A fitted model's guesses for materials that may not exist (not simulated directly).

Na2Sr4Sn3I6Cl4 [Fmm2] by ML-r2SCAN+rVV10 → B0 20.0 GPa
GaAlSe3 [C2/m] by ML-r2SCAN+rVV10 → estimated bandgap energy 1.58 eV
Fddd BaAu2P4(001) on an I4/mmm MoSi2(110) substrate by ML-r2SCAN+rVV10 (remark: this method failed a lab check) → ideal work of separation 1.93 J/m2
Rb3KZn2F9 [P-3m1] by ML-r²SCAN → ΔEf -2.70 eV atom⁻¹
Al3Sc(111)/CaMoO4(001) (scheelite type) by ML-r2SCAN+rVV10 with HSE06 band edges → Schottky barrier Φn 0.47 eV
SnSrAs [P4/nmm] by ML-r2SCAN+rVV10 → elastic shear modulus 22.1 GPa
C7Na6N4O4 [P42/nnm] by ML-r2SCAN+rVV10 → hole effective mass mp* 8.1 m0
amorphous Si84Mg16 oxynitride with 18% N by ML-HSE (remark: a learned potential made the glass) → estimated energy gap including band tails 4.79 eV
MgSO4 [Pnma], (112) surface by ML-r²SCAN → ionization potential 8.13 eV
EuBe3O4 [P-62c], interstitial Be, in the growth that favours it most by ML-r2SCAN with HSE06 band edges (remark: further charges may be stable) → E_form (EF at midgap) 3.67 eV
a-Si0.77P0.23O1.41N0.47 by ML-r2SCAN+rVV10 (remark: a learned potential made the glass) → elastic modulus 97 GPa
fcc titanium, dilute V impurity by ML-r²SCAN → enthalpy of solution from the pure element 0.33 eV